Output of a DFT surrogate for possibly hypothetical materials (not calculations).

- amorphous Al$_{0.39}$Hf$_{0.36}$La$_{0.25}$O$_{1.1}$N$_{0.387}$: ML-r2SCAN+rVV10 (remark: a learned potential made the glass) energy of formation ΔE$_f$ -2.99 eV per atom
- amorphous Fe56Co14B19Si11: ML-r²SCAN (remark: a learned potential made the glass) energy of formation ΔE$_f$ -0.05 eV per atom
- amorphous 61.8SiO$_2$–12.4B$_2$O$_3$–15.7CaO–10.1TiO$_2$ (mol%): ML-r2SCAN+rVV10 (remark: a learned potential made the glass) energy of formation ΔE$_f$ -2.96 eV per atom
- amorphous 84.2HfO$_2$–9.3Nb$_2$O$_5$–6.6SiO$_2$ (mol%): ML-r2SCAN+rVV10 (remark: a learned potential made the glass) energy of formation ΔE$_f$ -3.52 eV per atom
- amorphous Mn59Si24H17 at 2.608 g/cm³: ML-r2SCAN+rVV10 (remark: a learned potential made the glass) energy of formation ΔE$_f$ 0.14 eV per atom
- amorphous 52ZrO$_2$–45.9SiO$_2$–2Nb$_2$O$_5$ (mol%): ML-r2SCAN+rVV10 (remark: a learned potential made the glass) energy of formation ΔE$_f$ -3.27 eV per atom
- amorphous La39Ni36Hf17Zr8 oxide: ML-r2SCAN+rVV10 (remark: a learned potential made the glass) energy of formation ΔE$_f$ -3.18 eV per atom
- amorphous Sb$_{60}$Ge$_{15}$Te$_{25}$: ML-r2SCAN+rVV10 (remark: a learned potential made the glass) energy of formation ΔE$_f$ 0.10 eV per atom
- amorphous 52.6ZrO$_2$–17In$_2$O$_3$–30.4WO$_3$ (mol%): ML-r2SCAN+rVV10 (remark: a learned potential made the glass) energy of formation ΔE$_f$ -2.76 eV per atom
- amorphous 34.9SiO$_2$–36HfO$_2$–23.3TiO$_2$–5.8Al$_2$O$_3$ (mol%): ML-r2SCAN+rVV10 (remark: a learned potential made the glass) energy of formation ΔE$_f$ -3.30 eV per atom
- amorphous Si58Pb29Au13 oxide: ML-r2SCAN+rVV10 (remark: a learned potential made the glass) energy of formation ΔE$_f$ -2.37 eV per atom
- amorphous Ga40As4Se30Ta26: ML-r2SCAN+rVV10 (remark: a learned potential made the glass) energy of formation ΔE$_f$ -0.36 eV per atom
- amorphous Zr46Ta30Al24 oxide: ML-r2SCAN+rVV10 (remark: a learned potential made the glass) energy of formation ΔE$_f$ -3.36 eV per atom
- amorphous Hf$_{0.73}$Ta$_{0.27}$O$_{1.3}$N$_{0.557}$: ML-r2SCAN+rVV10 (remark: a learned potential made the glass) energy of formation ΔE$_f$ -2.93 eV per atom
- amorphous Si$_{95}$C$_5$ (2.267 g/cc): ML-r2SCAN+rVV10 (remark: a learned potential made the glass) energy of formation ΔE$_f$ 0.28 eV per atom
- amorphous 57.1SnO$_2$–24.3Ga$_2$O$_3$–18.6In$_2$O$_3$ (mol%): ML-r2SCAN+rVV10 (remark: a learned potential made the glass) energy of formation ΔE$_f$ -1.83 eV per atom
- amorphous Zn61N22In17 oxide: ML-r2SCAN+rVV10 (remark: a learned potential made the glass) energy of formation ΔE$_f$ -1.62 eV per atom
- amorphous B$_{65}$C$_{29}$H$_6$ (2.197 g/cc): ML-r2SCAN+rVV10 (remark: a learned potential made the glass) energy of formation ΔE$_f$ 0.29 eV per atom
- amorphous Ge$_{43}$Sb$_{10}$Se$_{47}$: ML-r2SCAN+rVV10 (remark: a learned potential made the glass) energy of formation ΔE$_f$ -0.10 eV per atom
- amorphous 60.2In$_2$O$_3$–37.4SnO$_2$–2.4Bi$_2$O$_3$ (mol%): ML-r2SCAN+rVV10 (remark: a learned potential made the glass) energy of formation ΔE$_f$ -1.77 eV per atom
- amorphous Si77Al12B11 oxynitride with 36% N: ML-r2SCAN+rVV10 (remark: a learned potential made the glass) energy of formation ΔE$_f$ -2.17 eV per atom
- amorphous Hf$_{0.55}$Nb$_{0.33}$Si$_{0.12}$O$_{1.74}$N$_{0.283}$: ML-r2SCAN+rVV10 (remark: a learned potential made the glass) energy of formation ΔE$_f$ -3.06 eV per atom
- amorphous Si$_{0.73}$Al$_{0.27}$O$_{0.641}$N$_{0.816}$: ML-r2SCAN+rVV10 (remark: a learned potential made the glass) energy of formation ΔE$_f$ -1.89 eV per atom
- amorphous SiAlZrOxNy (Si:Al:Zr = 66:23:11, O:N = 82:18): ML-r2SCAN+rVV10 (remark: a learned potential made the glass) energy of formation ΔE$_f$ -2.68 eV per atom